Li<sub>2</sub>TlInSe<sub>4</sub> (space group No. 82)
functional: ML-r²SCAN
r2SCAN band gap without spin-orbit coupling: 1.55 eV

V9Mo3Al4 (space group P4mm)
functional: ML-r²SCAN
volume: 14.2 Å^3/atom

Sc3UO6Cl3 (space group P63/m)
functional: ML-r²SCAN shifted to the HSE06 gap
estimated excess of the optical onset over the energy gap: 0.246 eV

MgVNi<sub>2</sub> (space group No. 123)
functional: ML-r²SCAN
Debye characteristic temperature: 444 K

MgTi<sub>4</sub>Se<sub>5</sub> (space group No. 87)
functional: ML-r²SCAN
minimum plasma frequency: 1.13 eV

MgPtSi2 (space group Cmcm)
functional: ML-r²SCAN
Poisson's coefficient ν: 0.321

ordered Ba<sub>0.5</sub>Sr<sub>0.5</sub>Ge (space group No. 26)
functional: ML-r²SCAN
plasmonic quality factor −ε<sub>1</sub>/ε<sub>2</sub> at 633 nm: 0.01

Ni<sub>3</sub>AgZn<sub>4</sub> (space group No. 166)
functional: ML-r²SCAN
longitudinal sound velocity: 4.72 km s⁻¹

NaNO<sub>3</sub> (sodium nitrate) (space group No. 161)
functional: ML-r²SCAN
constant-volume specific heat (Cv, 298 K): 0.98 kJ/(kg K)

La4Zr3SiPS3 (space group I4/m)
functional: ML-r²SCAN+rVV10
cohesive energy: 6.00 eV/atom

Os2ZnSi (space group Fm-3m)
functional: ML-r²SCAN
cohesive energy: 5.58 eV/atom

NiSi2O5 (space group C2/c)
functional: ML-r²SCAN+U
K: 114 GPa

Br2Te (space group C2/m)
functional: ML-r²SCAN+rVV10
stiffness matrix element C<sub>66</sub>: 6.6 GPa

Na<sub>3</sub>SrS (space group No. 221)
functional: ML-r²SCAN+rVV10
luminous transmittance of a 10 nm thick film: 80.8 %

V<sub>2</sub>Nb<sub>9</sub>Zn (space group No. 187)
functional: ML-r²SCAN
lightness (L*): 82.3

Ge<sub>3</sub>SeS<sub>2</sub> (space group No. 164)
functional: ML-r²SCAN+rVV10
density of states at the Fermi level: 0.0114 per eV per atom